This document contains no calculations or measurements, only machine-learned estimates of what each named method would give. Some random noise has been added.

According to estimated HSE, the pair binding strength (energy by which the neutral pair lies below its separate neutral constituents) for the Bi_W substitutional defect and an adsorbed Ti atom in adjacent positions in the 1L WS$_2$ lattice equals 2.9 eV.
The estimated HSE number for the E_bind (> 0 is attractive) for neutral defects of Ru on Si's site next to Sc on Si's site in zinc-blende SiGe (F-43m, an ordered alloy) is 0.8 eV.
The predicted binding energy (positive if they attract) (between neutral defects) for the (Ta(i) + In(Si)) complex in zinc-blende Si0.5Ge0.5 (ordered alloy), using estimated HSE, is 1.2 eV.
Within estimated r²SCAN, the segregation energy per dopant atom for the Cu interstitial placed at the TaC-on-Ge(110) interface (remark: an idealized interface) comes to -2.0 eV.
Note on one Pt atom in an interstitial position located at the Si(110)/TaV$_2$ boundary (remark: an idealized interface): segregation energy (negative when the best interface site is more stable than a site inside the semiconductor) with estimated r²SCAN is -2.1 eV.
The estimated HSE number for the neutral-interstitial binding energy of the Sc interstitial trapped by a vacancy with two Ga on neighbouring lattice sites in Si is about 2.1 eV.
When a Be_N-F_O pair in sinoite (Si2N2O) is treated with estimated HSE, the binding energy for neutral defects (isolated defects minus complex) is about 3.53 eV.
The predicted work of separation (relaxed separated slabs minus the joined interface, per unit area, with the impurity on its preferred side) for the Sb(0001)/Ta-ended Ta$_2$N(0001) interface with 12.4 H atoms per square nanometre (remark: this method has passed no lab check, and failed one on pairs that react), using estimated r²SCAN+rVV10, is 0.86 J/m^2.
The value we adopt for the estimated r²SCAN+rVV10 interfacial work of separation of NiGe(210) coated with Cr(110), with 0.81 ML of Cl at the boundary (remark: this method has passed no lab check, and failed one on pairs that react) is 0.90 J/m^2.
Modelling the S_i–W_Si pair in zinc-blende Si0.5Ge0.5 (ordered alloy structure) with estimated HSE, one finds that the pair binding energy (neutral pair from neutral constituents, positive if bound) is 2.11 eV.
The entry for the interface between Na(110) and LaAlO$_3$(10$\bar{1}$0) containing Zr impurities at 9.3e14 cm⁻² (remark: this method failed a lab check: a work of adhesion's change between two substrates) records the estimated r²SCAN+rVV10 relaxed film-substrate work of separation as 0.8 J/m^2.
What does estimated HSE give for the pair binding energy for neutral defects (isolated defects minus complex) of H on Te's site next to Zr on Zn's site in ZnTe (F-43m)? 1.18 eV.
Evaluating the interface segregation energy (referenced to the dopant inside the semiconductor, negative if the best interface site attracts it) for the Ir$_2$Si/Si(111) heterointerface hosting interstitial Sc (remark: an idealized interface) with estimated r²SCAN gives -4.1 eV.
The value we adopt for the estimated HSE binding energy (positive if they attract) (between neutral defects) of Nb on Ga's site next to interstitial Au in β-Ga2O3 (C2/m) is 1.5 eV.
For the Pt interstitial attached to a single Be4V defect in diamond cubic Si, the interstitial binding energy (relative to the existing neutral cluster and a distant neutral interstitial, positive if bound) at the estimated HSE level of theory is 3.0 eV.
Estimated r²SCAN puts the best-site segregation energy for the Se-on-Si substitution in the interfacial region of Rh/Si(100) (remark: an idealized interface) at about -1.4 eV.
[estimated HSE] The binding energy (positive if they attract) (between neutral defects) for a Te-vacancy complex (V(Ge)–Te(Ge)) in germanium (Ge) is about 2.4 eV.
Density functional theory with estimated r²SCAN puts the relaxed work of separation (impurity left on the energetically preferred surface) for Ir(111) on ZnO(10$\bar{1}$0) with a sheet density of 1.2e15 N atoms per cm² where the two meet (remark: not checked against measurements) at 0.3 J/m^2.
